# Output of a DFT surrogate for known or invented materials

## SrHf0.25Ge0.75O3/CaHfO3 on La0.5Y0.5Al0.25Lu0.75O3(001)
an ML model of a dielectric-dependent hybrid with spin–orbit coupling results
remark: this method failed a lab check
Ev(SrHf0.25Ge0.75O3) - Ev(CaHfO3): 0.43 eV

## a-Al0.88La0.1Zr0.02Ox
ML-r2SCAN with HSE06's shift results
remark: a learned potential made the glass; this method failed a lab check
predicted Tauc-plot optical bandgap: 6.19 eV